About these data: all values are estimated by a machine-learned model of the named method and are neither calculated nor measured. Some random noise has been added.

Estimated interstitial-to-cluster binding energy for one H atom in an interstitial position bound to a vacancy whose nearest neighbours include one Se in Si (Fd-3m) (remark: all defects neutral) (ML-HSE06): 2.56 eV.
System: the nearest-neighbour pair of F on the O sublattice and an extra Au atom between lattice sites in anatase TiO2 (remark: all defects neutral); functional: ML-HSE06; defect-defect binding energy: 1.86 eV.
Checked the ML-HSE06 binding energy (neutral pair relative to its separate neutral parts, positive if bound) for a pair of adjacent defects in Si comprising a single Fe interstitial and the Se-on-Si substitution and got 0.6 eV.
The neutral-pair binding energy obtained with ML-HSE06 for the nearest-neighbour configuration of a single Ag interstitial and Br at a site normally held by O in α-quartz SiO2 is -0.7 eV.
For the Ru(0001)-on-LiAlO2(100) (γ-LiAlO2 structure) interface carrying 4.2e14 Si atoms per square centimetre (remark: not checked against measurements), we find the ML-r2SCAN relaxed separation work (lower of the values for leaving the impurity on the film or on the substrate) to be 0.7 J/m².
The relaxed separation energy per unit area for NiAl(110) on NiSi(111) (MnP structure) with O at 0.44 monolayer coverage trapped beneath the film (remark: this method has passed no lab check, and failed one on pairs that react), according to ML-r2SCAN+rVV10, is 1.66 J/m2.
What does ML-r2SCAN give for the separation energy per unit area (after relaxation, impurity kept on the side that minimizes the energy) of NiAl(110) on NiSi2(110) (fluorite structure) with B impurities at 6.8e14 cm⁻² trapped beneath the film (remark: not checked against measurements)? 2.1 J/m².
System: the F_i defect as a nearest neighbour of a single Nb interstitial in Ge (remark: all defects neutral); functional: ML-HSE06; binding energy: about 1.5 eV.
The ML-r2SCAN number for the segregation energy (best interface site versus semiconductor bulk, negative values favour pile-up) of the Hf5Si3/Si(111) interface with Ta at an interstitial site (remark: an idealized interface) is -2.9 eV.
